formula  space group  functional  remark  result
KIn3Pd6Pt2Cl20  P-4m2  ML-r²SCAN+rVV10  -  hole mass 5 m_e
Cmcm ZrSi2(010) on F-43m CdS(110)  -  ML-r²SCAN+rVV10 with HSE06 band edges  this method failed a lab check  electron barrier 0.1 eV